Approximate values from a learned model for possibly hypothetical materials (not simulated directly).

Ti5W (space group P-1) by ML-r2SCAN meta-GGA → reflectance (450 nm) 51.6 %
MoTeP (space group C2/m) by ML-r2SCAN+rVV10 → highest phonon frequency 416 cm-1
MoNi4Fe (space group Cmcm) by ML-r2SCAN meta-GGA → magnetisation 0.593 T
ScMg3W6Si8 (space group P1) by ML-DFT (PBEsol) → density 8.79 g/cm³
KAs4N7 (space group Pnma) by ML-r2SCAN meta-GGA → electronic polarisability 21.9 Å³ per formula unit
Sc3AlC4 (space group Immm) by ML-r2SCAN meta-GGA → reflectance (450 nm) 35.9 %
RbAgY2Te4 (space group Cmcm) by ML-r2SCAN+rVV10 → cohesive energy with spin-orbit coupling 4.07 eV/atom
Te6Zn2B (space group Fm-3m) by ML-r2SCAN meta-GGA → Young's modulus 36.9 GPa